Machine-learning estimates, not calculations

| Formula | Method | Remark | Interfacial work of separation [J m-2] |
|---|---|---|---|
| P6/mmm AlB2(10-11) on Pa-3 PdAs2(110) | surrogate r2SCAN+rVV10 | - | 1.88 |
| Pm-3m TbZn(111) on P-3m1 Ba5Ta4O15(0001) | surrogate r2SCAN+rVV10 | this method failed a lab check: work of separation | 1.76 |
| LaRh₂(110)/ZnGeN₂(010) interface | surrogate r2SCAN+rVV10 | this method failed a lab check: work of separation | 2.49 |
| interface between Y(0001) and LaAlO₃(101̄0) | surrogate r2SCAN+rVV10 | this method failed a lab check: a work of adhesion's change between two substrates | 1.91 |
| interface between Sr(001) and BaSO₄(100) | surrogate r2SCAN+rVV10 | this method failed a lab check: a work of adhesion's change between two substrates | 0.9 |
| Ta₃Al₂C(100)/Y₂C(101̄4) interface | surrogate r2SCAN+rVV10 | - | 2.96 |
| orthorhombic BiVO₄(010)/HfSe₂(0001) interface | surrogate r2SCAN+rVV10 | - | 0.22 |
| SrPd₅(101̄0)/ThRh₃(110) interface | surrogate r2SCAN+rVV10 | - | 3.8 |
| SrRuO₃(010)/ZnTe(100) interface | surrogate r2SCAN+rVV10 | this method failed a lab check: work of separation | 0.92 |
| CdO(100)/WS₂(0001) interface | surrogate r2SCAN+rVV10 | - | 0.48 |
| Co₂FeAl(100)/RbAu(110) interface | surrogate r2SCAN+rVV10 | this method failed a lab check: work of separation | 1.43 |
| Cmc21 Bi2SiO5(100) on Immm RbO(011) | surrogate r2SCAN+rVV10 | - | 0.36 |
| P4132 Ta3Al2C(110) on Cmcm LaRh(010) | surrogate r2SCAN+rVV10 | - | 2.61 |
| ScNi₂(100)/La₃TaO₇(100) interface | surrogate r2SCAN+rVV10 | this method failed a lab check: work of separation | 2.28 |
| InGaAs₂(100) [zincblende (110)]/ScTaO₄(110) interface | surrogate r2SCAN+rVV10 | - | 0.56 |
| Pm-3m PbTiO3(100) on P-3m1 CaI2(0001) | surrogate r2SCAN+rVV10 | - | 0.33 |
| Sr₂GeSe₄(010)/tetragonal ZrO₂(001) interface | surrogate r2SCAN+rVV10 | - | 0.64 |
| SrHfO₃(010)/PbClF(001) interface | surrogate r2SCAN+rVV10 | - | 0.75 |
| SrRuO₃(100)/Sb₂S₃(100) interface | surrogate r2SCAN+rVV10 | this method failed a lab check: work of separation | 1.06 |
| P21/m TiS3(001) on F-43m ZrCoBi(100) | surrogate r2SCAN+rVV10 | - | 1.36 |
| AlTi₄N₃(0001)/Sr(101̄1) interface | surrogate r2SCAN+rVV10 | - | 2 |
| NbAs(101)/ZrTe₅(021) interface | surrogate r2SCAN+rVV10 | - | 1.53 |
| Te₂O₅(101̄)/Ge₄As₂Te₇(0001) interface | surrogate r2SCAN+rVV10 | - | 0.31 |
| P63/mmc GaS(0001) on F-43m SiC(111)A | surrogate r2SCAN+rVV10 | - | 0.71 |
| Rb₂SnCl₆(100)/BaS₃(100) interface | surrogate r2SCAN+rVV10 | - | 0.31 |
| Be(0001)/Cu₃Ge(001) interface | surrogate r2SCAN+rVV10 | - | 2.41 |
| NiAs(101̄1)/Au₂O₃(010) interface | surrogate r2SCAN+rVV10 | this method failed a lab check: work of separation | 2.59 |
| LaPb₃(100)/CaTi₂O₄(001) interface | surrogate r2SCAN+rVV10 | - | 1.2 |
| SnO₂(110)/Rb₂O(110) interface | surrogate r2SCAN+rVV10 | - | 1.65 |
| TiAl(110)/Tc(0001) interface | surrogate r2SCAN+rVV10 | - | 4.41 |
| Fd-3m LuRh2(110) on P63/mmc Sr(0001) | surrogate r2SCAN+rVV10 | - | 2.57 |
| HgPo(110)/Nb₅Ge₃(110) interface | surrogate r2SCAN+rVV10 | - | 2.55 |